Estimates, from a fitted model

Columns: ML-estimated energy of formation [eV/atom]; ML-estimated thermal conductivity κ [W/(m K)]; ML-estimated Debye temperature [kelvin]; ML-estimated highest phonon frequency [cm-1]; ML-estimated modulus of rigidity [gigapascals]
Cs<sub>2</sub>RbRhBr<sub>6</sub>: -1.49 0.439 120 230 6.8
Au2S3: 0.00 3.08 160 410 14.3
PtIn: -0.55 43.6 230 180 49.4
MgGe<sub>2</sub>: -0.12 10.7 300 270 27.1
Li<sub>0.6</sub>Mn<sub>0.05</sub>Co<sub>0.95</sub>O<sub>2</sub>: -1.60 6.5 480 700 55
Ni2Sn3: -0.25 37.1 280 230 47.3
Br<sub>2</sub>MoO: -1.19 3.27 180 740 17.0
K2NaLuCl6: -2.42 1.17 210 290 11.0
Ag<sub>5</sub>Rh<sub>3</sub>F<sub>14</sub>: -1.49 1.00 200 540 14.6
Ge<sub>2</sub>Co: -0.14 33.5 400 270 68
GeC: 0.12 536 740 770 164
Pd<sub>17</sub>S<sub>15</sub>: -0.38 7.5 300 390 38.9
La3SbS5Br2: -1.89 0.76 220 330 20.7
Tl<sub>8</sub>SiTe<sub>6</sub>: -0.28 0.370 110 260 9.7
MgO<sub>6</sub>: -0.70 3.19 400 1300 20.1
V2GaSb: -0.30 7.7 340 300 61
Sr<sub>3</sub>Y(GaO<sub>3</sub>)<sub>3</sub>: -2.92 2.52 410 770 47.0
ZrH<sub>8</sub>S<sub>8</sub>: -0.44 1.46 230 2200 6.8
C<sub>0.996</sub>Ta<sub>0.99</sub>Ti<sub>0.01</sub>: -0.74 56 600 600 220
Fe3Ni5: -0.08 123 440 290 79
Nb<sub>2</sub>Cr<sub>2</sub>Ni<sub>2</sub>O<sub>13</sub>: -2.03 2.64 450 970 48.0
Rb2NaYCl6: -2.45 0.95 210 290 10.6
La<sub>2</sub>Ir<sub>2</sub>O<sub>7</sub>: -2.30 3.16 390 650 66
Rb<sub>2</sub>SrO<sub>2</sub>: -1.94 1.62 240 300 18.3